# Values estimated by a neural network for real and hypothetical materials

ML-r2SCAN+U run on Sr5Mn4O13C (No. 227) finished: mean electron mass = 1.36 m_e
ML-DFT-r2SCAN run on GdCeTe3 (No. 156) finished: mean electron mass = 5.8 m_e
ML-DFT-r2SCAN run on BeSiAs2 (I-42d) finished: mean electron mass = 0.36 m_e
ML-DFT-r2SCAN run on BiAlB2O6 (No. 167) finished: mean electron mass = 1.17 m_e
ML-DFT-r2SCAN run on WO5Te (No. 9) finished: mean electron mass = 1.77 m_e
ML-r2SCAN+rVV10 run on molybdenum trisulphide (No. 7) finished: mean electron mass = 0.95 m_e
ML-r2SCAN+rVV10 run on VNb9Rb7As7O39 (No. 11) finished: mean electron mass = 4.2 m_e
ML-DFT-r2SCAN run on HgLa2S4 (No. 62) finished: mean electron mass = 0.86 m_e
ML-r2SCAN+rVV10 run on C3H13CaO11P (No. 4) finished: mean electron mass = 5.8 m_e
ML-DFT-r2SCAN run on CrLiGeS3 (No. 11) finished: mean electron mass = 2.35 m_e
ML-DFT-r2SCAN run on Zn4Mg7BaO12 (No. 156) finished: mean electron mass = 0.37 m_e
ML-r2SCAN+rVV10 run on C18H8O2Se2 (P21/c) finished: mean electron mass = 3.8 m_e
ML-DFT-r2SCAN run on Bi2InY3B2O12 (No. 154) finished: mean electron mass = 1.10 m_e
ML-r2SCAN+rVV10 run on Ge17Se12 (No. 1) finished: mean electron mass = 0.46 m_e
ML-r2SCAN+rVV10 run on C16H16ClN3O4 (P-1) finished: mean electron mass = 8.8 m_e
ML-DFT-r2SCAN run on BeZn2O3 (No. 136) finished: mean electron mass = 0.34 m_e
ML-DFT-r2SCAN run on Ba7SiN6 (No. 60) finished: mean electron mass = 0.70 m_e
ML-r2SCAN+rVV10 run on TlGeBr4Cl (No. 52) finished: mean electron mass = 0.90 m_e
ML-r2SCAN+rVV10 run on PaAlTlCl6 (No. 163) finished: mean electron mass = 27.7 m_e
ML-DFT-r2SCAN run on Ca4Al6PoO12 (I-43m) finished: mean electron mass = 0.39 m_e
ML-DFT-r2SCAN run on Bi3SbTe6 (No. 11) finished: mean electron mass = 0.29 m_e
ML-r2SCAN+rVV10 run on Cd3ZnSr8O12 (No. 128) finished: mean electron mass = 0.38 m_e
ML-r2SCAN+rVV10 run on LiPdCl4 (P-1) finished: mean electron mass = 2.21 m_e
ML-r2SCAN+rVV10 run on InCd2AgSe4 (No. 8) finished: mean electron mass = 0.085 m_e